Task: estimate the ML-RPBE result for the (0001) face of Al$_{3}$GaLa$_{2}$ (#166).
Answer: energy of adsorption of OH (GGA-RPBE) -1.32 eV

Task: estimate the ML-DFT-HSE06 result for the (0 1 0) face of AgPS$_{4}$Sr$_{2}$ (#31) (from the bulk band edges).
Answer: VBM depth below vacuum 5.62 eV

Q: What does ML-r2SCAN with HSE06 band edges give for interstitial Ca in olivine-type Ca$_{2}$GeO$_{4}$ (growth conditions giving the lowest defect formation energy) (remark: further charges may be stable)?
A: The formation energy (E$_{F}$ = E$_{g}$/2) is 1.21 eV.

Q: What does ML-r2SCAN with HSE06 band edges give for Ti on Al's site in Al2O3 (P42/mnm) (remark: further charges may be stable)?
A: The (+/0) thermodynamic transition level above the valence band edge is 3.89 eV.

Task: estimate the ML-DFT-r2SCAN result for crystalline Mo$_{3}$TaC$_{4}$ on a-HfO$_{2}$ (remark: a learned potential made the glass; this method failed a lab check).
Answer: metal gate effective work function 4.26 eV

Q: What does ML-DFT-PBEsol give for Zr2PS2 (R-3m)?
A: The ρ(300 K) is 68 micro-ohm cm.

Q: What does ML-DFT-r2SCAN give for LaBr2F (R3m)?
A: The electronic dielectric constant is 3.59.

Q: What does ML-DFT-r2SCAN give for Ag$_{4}$LaMg$_{3}$ (#166)?
A: The formation energy is -0.21 eV atom⁻¹.